Surrogate-model predictions

| Crystal | Symmetry | Case | Theory | Remark | Result |
|---|---|---|---|---|---|
| monoclinic HfO2 | - | S_O-Y_Hf pair | estimated HSE06 | - | complex binding energy, S_O(0) + Y_Hf(-1) → S_O–Y_Hf(-1) 0.21 eV |
| 4H-SiC | - | nearest-neighbour configuration of one Cl atom in place of a host C atom and a single N atom replacing C | estimated HSE06 | - | pair binding energy at total charge +1 0.28 eV |
| monoclinic ZrO2 | P21/c | C_Zr-Ta_Zr complex | ML-predicted HSE06 | shallow levels aren't counted | E(+2/+1) − E_VBM 0.62 eV |